Estimates, from a fitted model

# ML-estimated melting temperature T_m [kelvin]
Cu2Zn3F10 = 1150
AuIn = 763
Tl5Ho3 = 1343
K5GeAs3 = 981
AgTe2 = 797
CoCl3 (P63/mcm) = 504
GdS0.606Te0.404O0.015 = 2196
Rh2Co3 = 1680
Sc2Na9Br15 = 791
Cr0.97Fe0.03 = 2065
Li3C4S3N4 = 483
FeCuF4 = 957
PrScTe3 = 1656
ordered Cs0.5Na0.5I = 803
SOF2 = 164
B13Pb = 1925
In0.94Ga1.06HgSe4 = 1133
Bi2Nd = 1370
InGaHg5S8 = 1053
Cl5MnNd = 858
orthorhombic PrP2 (Imma) = 1704
Co2Sr7Ge5 = 1371
Al2La3 = 1225
GeSn3Ru4 = 1696
YbBrCl8 = 373
CrCuGeSe4 = 1059
Hg2CdNdPr2 = 1255
NdKCs2H2S4 = 916
Ba1.86Zn1.14 = 797
Y0.8K1.2 = 674
Mo4Sr = 1939
Rh2O = 1662